{"compound": "hexagonal Ba2Al6Zn5Cu6", "space_group": "P63/mmc", "method": "ML-r2SCAN", "bulk modulus [GPa]": 80}